Surrogate-model predictions

Task: estimate the surrogate r²SCAN+rVV10 result for an orthorhombic FeP2(101)/cubic AlAs(100) stack.
Answer: W_sep 2.2 J/m2

Task: estimate the surrogate r²SCAN+rVV10 result for an orthorhombic YF3(101)/tetragonal SrWO4(112) stack.
Answer: W_sep 1.1 J/m2